# ML estimates for real and hypothetical materials

- amorphous La56Mg30Te14 oxide: ML-r2SCAN with HSE06's shift (remark: a learned potential made the glass; this method failed a lab check) estimated Tauc-plot optical bandgap 4.14 eV
- melt-quenched amorphous B-Mg-Bi-Si-O (cation ratio B:Mg:Bi:Si = 36:31:26:7): ML-r2SCAN with HSE06's shift (remark: a learned potential made the glass; this method failed a lab check) estimated Tauc-plot optical bandgap 4.18 eV
- melt-quenched amorphous Hf-Ti-La-O (cation ratio Hf:Ti:La = 65:22:13): ML-r2SCAN with HSE06's shift (remark: a learned potential made the glass; this method failed a lab check) estimated Tauc-plot optical bandgap 4.42 eV
- melt-quenched amorphous Mg₄₂Sr₈.₆Al₃.₂O₂₇.₇N₁₈.₅: ML-r2SCAN with HSE06's shift (remark: a learned potential made the glass; this method failed a lab check) estimated Tauc-plot optical bandgap 2.64 eV